- SrRhAl4 in Pmma: ML-r²SCAN heat of formation -0.58 eV/atom